compound; symmetry; theory; CBM effective mass [m₀]
LuIBr₂; C2/m; ML-r2SCAN+rVV10; 1.03
C2PK5N4; P4/ncc; ML-r2SCAN+rVV10; 1.37
Al₂MgTe₂Se₂; C2; ML-r2SCAN+rVV10; 0.35
Ag₃Sb₃O₁₄P₂; P2₁/c; ML-r2SCAN; 0.41
PuMo₂O₆; P1̄; ML-r2SCAN; 7.3
BeNa₂GeO₄; P2₁/c; ML-r2SCAN; 0.46
lanthanum diselenide (LaSe₂); Pnma; ML-r2SCAN; 0.39
BiYSe₃; P2₁/m; ML-r2SCAN+rVV10; 0.59
Li₆Te₂S; I4/mmm; ML-r2SCAN; 0.43
C16H13CuIN2P; P-1; ML-r2SCAN+rVV10; 6.1
Cd₄ZnMg₇Te₁₂; P4₂/mnm; ML-r2SCAN+rVV10; 0.201
MgGa2TiO6; P-1; ML-r2SCAN; 2.60
LiK₂As₂S₇; P6₃mc; ML-r2SCAN+rVV10; 1.06
Ta2O5; Pmmn; ML-r2SCAN+U+rVV10; 0.66
Hf₃O₅; Cc; ML-r2SCAN; 1.98
NbTmSr₂O₆; C2; ML-r2SCAN; 1.19
NbTeP₂I₄Br₃; P3m1; ML-r2SCAN+rVV10; 1.35
RbK₁₂Cs₃Sb₈O₂₀; Cm; ML-r2SCAN; 2.01
USm₃O₆Br₃; P6₃/m; ML-r2SCAN; 8.8
Th3Np4Te9O32; P-1; ML-r2SCAN; 31
TlRbRu2O8; Pmna; ML-r2SCAN; 9.4
Sc₆Rb₄K₂Se₃O₉; C2/m; ML-r2SCAN; 1.12
La₂CaF₈; C2/m; ML-r2SCAN; 17.2
CsAsBrCl3; P-1; ML-r2SCAN; 1.54
Cs2ScInSe4; I-4; ML-r2SCAN+rVV10; 0.74
Cs2NaAgF6; Fm-3m; ML-r2SCAN; 6.5
HgVF5; I4/m; ML-r2SCAN+U; 5.2
V₂Sr₂O₅; Pmma; ML-r2SCAN+U; 1.77
Nd2HfVN5; Cmc21; ML-r2SCAN; 0.67
Bi₂MgCaSr; Cmc2₁; ML-r2SCAN+rVV10; 0.29
Sn₂MgCaSe₄; P2/m; ML-r2SCAN+rVV10; 0.251
(N3H6Ta)(Cl2); C2/c; ML-r2SCAN+rVV10; 3.2